Machine-learning estimates, not calculations

Crystal	Theory	Remark	Work of separation [J/m²]
AuCu3-type TmIn3 (111)/L10 NbIr (101) interface	ML-predicted r2SCAN+rVV10	-	3.02
Sr (111) coating on tugarinovite-structured MoO2 (−101)	ML-predicted r2SCAN+rVV10	this method has passed no lab check, and failed one on pairs that react	2.39
P42/nmc HfO2(001) on Pm-3m CsCl(110)	ML-predicted r2SCAN+rVV10	-	0.45
rhombohedral RbLuSe2 (10-14)/orthorhombic SnS (100) interface	ML-predicted r2SCAN+rVV10	-	0.41
P63/mmc Ti2GaN(0001) on P-3m1 CaMg2N2(0001)	ML-predicted r2SCAN+rVV10	this method failed a lab check: work of separation	1.25
B27-TiB (101)/C15 ZrW2 (100) interface	ML-predicted r2SCAN+rVV10	-	5
tetragonal W2B (211)/cubic SrTiO3 (100) interface	ML-predicted r2SCAN+rVV10	this method failed a lab check: work of separation	2.28
β-Mo2N (100)/orthorhombic Cs2Se3 (010) interface	ML-predicted r2SCAN+rVV10	this method failed a lab check: work of separation	1.3